ML-HSE06 with spin–orbit coupling predicts that the In0.5625Ga0.4375As0.9375P0.0625–In0.75Ga0.25P heterointerface on InP(001) (remark: this method failed a lab check) has a ΔEv (In0.5625Ga0.4375As0.9375P0.0625 relative to In0.75Ga0.25P) of 0.33 eV. ML-HSE06 gives Ti_{O} in SrY2O4 (Fd-3m) (remark: further charges may be stable) a (+/0) defect level above the top of the valence band of 3.91 eV. ML-r2SCAN+rVV10 gives BaCdSiSe4(140) (Ama2) (from the bulk band edges) a VBM depth below vacuum of 5.87 eV. ML-HSE06 gives Y2Te5O13(102) (P-1) (from the bulk band edges) a VBM depth below vacuum of 6.63 eV.